ML estimates for real and hypothetical materials (not first-principles results)

Mg12Nb10Zn7Ni4 (P6/mmm)
functional: ML-DFT-r2SCAN
estimated band gap E_g: 0.00 eV

amorphous Ge33Si18Se49
functional: an ML model of a learned potential
density: 3.99 g/cm3

tetragonal ThCr4C4 (I4/m, tetragonal), (001) surface
functional: ML-DFT-PBEsol
surface energy γ: 2.29 J/m²

cubic Ba4P6N12S (I-43m, cubic), paired N-on-S and S-on-N antisites, charge: 0
functional: ML-DFT-r2SCAN
energy cost of swapping two nearby atoms: 4.77 eV

triclinic FeSi4As4 (P1, triclinic), O-for-As substitution
functional: ML-DFT-HSE06
remark: further charges may be stable
charge-state transition level (+/0) referenced to the VBM: 1.31 eV

orthorhombic AgPd5P3 (Cmcm, orthorhombic), (112) surface
functional: ML-DFT-r2SCAN
surface energy γ: 0.94 J/m²

hexagonal lanthanum metal (P63/mmc, hexagonal), copper dissolved at low concentration
functional: ML-DFT-r2SCAN
enthalpy of solution from the pure element: 0.44 eV

tetragonal SrLa14Y (P4/mmm, tetragonal), paired Y-on-La and La-on-Y antisites, charge: 0
functional: ML-DFT-r2SCAN
energy cost of swapping two nearby atoms: -0.27 eV